Estimates, from a fitted model

For each compound: ML-estimated thermal conductivity [W/(m K)]; ML-estimated enthalpy of formation [eV/atom]; ML-estimated average atomic volume [Å³/atom]; ML-estimated modulus of elasticity [GPa]; ML-estimated Debye temperature Θ_D [K]
aluminum gallium nitride (Al0.79Ga0.21N) 28 -1.46 10.6 304 843
BaNa3Br5 0.74 -2.08 30 25.8 183
holmium tantalum sulfide (Ho3TaS7) 0.9 -1.94 21 101 289
Mg2Ge0.81Si0.19 [Fm-3m, cubic] 3.8 -0.34 22 105 494
Sr2Ti4O9F2 2.2 -3.46 12.3 155 488
Mn4SeBi2 1.4 -0.22 22 53 177
Ba4Pt3Se10 0.8 -1.17 27 46.6 181
C0.7P0.3 34 0.31 13.8 64 424
CdSb2S4 1.0 -0.41 24 34.4 189
Na2SiAs2Se5S 0.72 -0.61 26 25.5 183
LuGa0.001H1.96N0.019 44 -0.72 10.6 141 370
neodymium cobalt palladium oxide (Nd2CoPdO6) 2.9 -2.44 11.8 161 376
Sb9AuCl9 0.61 -0.55 30 23.7 156
NdSm3S6 1.4 -2.36 23 91 288
Pr0.95La0.05P 2.8 -1.71 26 119 320
Sr3Ge2Te6 0.74 -1.08 34 36.3 168
RbBr3 0.45 -1.08 35 11.1 112
gadolinium iron lead oxide (Gd2.91Fe5Pb0.09O12) 4.2 -2.52 12.1 180 488
Na3In2As3 1.8 -0.46 25 43.1 222
Bi0.61Tm1.39Si2O7 2.0 -3.11 12.8 156 441
cesium tungsten oxide (Cs2W2O7) [P2_1/c, monoclinic] 1.3 -2.31 17.3 56 222
dysprosium nickel selenide (Dy7Ni2Se2) 2.4 -0.90 24 79 218
K2Hg7As4Br6 0.38 -0.58 30 24.9 126
iron tin selenide (Fe3Sn2Se6) 2.1 -0.41 23 44.8 189
chromium vanadium oxide (CrV4O8) 4.2 -2.55 10.0 208 588
cesium lead iodide (Cs2PbI6) 0.33 -1.05 46 13.6 95.7
Er4Ga2WSe6S6 1.1 -1.44 23 72 239
PrMg4Bi3O10 1.5 -2.34 13.5 128 368
Pt0.96Ge0.04V2O6 5.6 -1.88 11.7 113 387
Fe1.02Te0.68Se0.32 2.9 -0.21 20 53 198
FeO0.75Se0.25 3.8 -1.15 12.2 108 335
ScGa6Fe4.5Cr1.5 intermetallic 7.7 -0.27 14.0 174 411